{"formula": "Cs3Sc7Zr3S15(312) slab", "sg": "#8", "xc": "ML-r²SCAN", "surface energy γ [J m⁻²]": 0.46}
{"formula": "Al2La5N3(01-15) slab", "sg": "#166", "xc": "ML-r²SCAN", "surface energy γ [J m⁻²]": 0.77}
{"formula": "ordered Ba0.5Ca0.5GeO3(111) slab", "sg": "#31", "xc": "ML-r²SCAN", "surface energy γ [J m⁻²]": 0.92}
{"formula": "Mo2GaGe", "sg": "P4/mmm", "case": "(201) surface", "xc": "ML-r²SCAN", "surface energy γ [J m⁻²]": 1.39}
{"formula": "Y11Si10(101) slab", "sg": "#139", "xc": "ML-r²SCAN", "surface energy γ [J m⁻²]": 1.24}
{"formula": "Zn5Si2O8F2(11-1) slab", "sg": "#14", "xc": "ML-r²SCAN", "surface energy γ [J m⁻²]": 0.78}
{"formula": "Lu3Pd(010) slab", "sg": "#62", "xc": "ML-r²SCAN", "surface energy γ [J m⁻²]": 1.25}
{"formula": "MgZr6In(001) slab", "sg": "#123", "xc": "ML-r²SCAN", "surface energy γ [J m⁻²]": 1.51}
{"formula": "Ta2H", "sg": "C222", "case": "(110) surface", "xc": "ML-r²SCAN+rVV10", "surface energy γ [J m⁻²]": 2.74}
{"formula": "Nd12Sc3AlO4(01-11) slab", "sg": "#156", "xc": "ML-r²SCAN+rVV10", "surface energy γ [J m⁻²]": 1.13}
{"formula": "Ce2Os3Ir3B4", "sg": "P6/mmm", "case": "(10-10) surface", "xc": "ML-r²SCAN", "surface energy γ [J m⁻²]": 2.45}
{"formula": "Mn3SiN(010) slab", "sg": "#63", "xc": "ML-PBEsol", "surface energy γ [J m⁻²]": 2.25}
{"formula": "ZnNi3Ge2(401) slab", "sg": "#12", "xc": "ML-r²SCAN", "surface energy γ [J m⁻²]": 1.32}
{"formula": "W2Be3Ga(10-10) slab", "sg": "#194", "xc": "ML-r²SCAN", "surface energy γ [J m⁻²]": 2.59}
{"formula": "Ti16Mg7ScO48", "sg": "Fmmm", "case": "(110) surface", "xc": "ML-r²SCAN", "surface energy γ [J m⁻²]": 0.93}
{"formula": "Sr3Pt2Sb4(010) slab", "sg": "#12", "xc": "ML-r²SCAN+rVV10", "surface energy γ [J m⁻²]": 0.77}